# Properties predicted by machine learning

Q: What does ML-r2SCAN give for the (001) surface of Sc3Pt4Cu [Immm]?
A: The tensile surface stress averaged over directions is 1.25 N/m.

Q: What does ML-r2SCAN give for the (001) surface of ZrSi5O12 [P21]?
A: The tensile surface stress averaged over directions is -0.71 N/m.